| crystal | symmetry | case | method | result |
|---|---|---|---|---|
| LaCuAu | No. 187 | (0001) face | an ML model of the study of adsorption in HSE06+D4 (starting from r2SCAN's structures) | adsorption energy of Cl by HSE06+D4 -2.94 eV |
| Ti₈CAg₂ | No. 12 | (0 1 0) face | an ML model of the study of adsorption in HSE06 (starting from r2SCAN+rVV10's structures) | adsorption energy of H by HSE06 -1.28 eV |